Surrogate-model predictions

Q: What does ML-predicted r2SCAN+rVV10 give for Sr3SiO(010) on top of Ca4As2O(001)?
A: The work of separation per unit area is 0.89 J m-2.

Task: estimate the ML-predicted r2SCAN+rVV10 result for Fm-3m Ca(100) on Fm-3m Rh(100).
Answer: work of separation per unit area 3.19 J m-2